Machine-learning estimates (not simulated directly).

AgCd2AlTe4 (space group I-42m), Si-on-Al substitution (Si_Al) by ML-r2SCAN+rVV10 with HSE06 band edges (remark: further charges may be stable) -> transition level above valence band (0/-1) 1.60 eV